Estimates, from a fitted model

For each compound: ML-estimated Debye temperature θ_D [K]; ML-estimated mean atomic volume [Å^3]; ML-estimated coefficient of linear thermal expansion [10⁻⁶ K⁻¹]; ML-estimated formation enthalpy [eV/at.]
HfMgNi₂ = 310 15.0 13 -0.37
SrCu₂As₀.₉₂Sb₁.₀₈ = 230 21 18 -0.55
Ce₅Si₈Ni₂Pt₆ = 270 18.0 12 -1.1
cubic LaCo₄P₉Sn₃ (Im-3) = 460 16.5 10 -0.53
Zn₂TlS₂ = 200 22 17 -0.70
Ba₀.₈₅Ir₄As₁₁.₉₅Co₀.₀₅ = 310 19.0 8 -0.55
GdNi₂CP₂ = 400 13.6 10 -0.75
LaNi₄As₁₂ = 350 17.7 11 -0.39
MgAgAs-type HoSbPd = 270 23 11 -1.2
Ti₃C₂ = 710 12.0 7.9 -0.9
In₀.₄₉Pb₀.₅₁ = 100 28 27 -0.04
Fe₁.₇₂Rh₀.₂₈P = 440 11.5 13 -0.53
Mg₂.₉₈Y₀.₀₂Sb₂ = 230 26 22 -0.49
Pd₀.₉₄Ru₀.₀₆ = 280 14.8 12 0.04
Y2Cu = 220 25 15 -0.19
SrFe₂Te₂O = 210 23 14 -1.1